{"compound": "germanium tetrafluoride (GeF₄)", "space_group": "C2/c, #15", "system": "at 300 K", "method": "ML-r²SCAN", "lattice thermal conductivity (k_L) [W/(m K)]": 1.13}
{"compound": "Ca₃MgBe₄S₈", "space_group": "C2/m, #12", "method": "ML-r²SCAN", "stiffness coefficient c44 [GPa]": 38.0}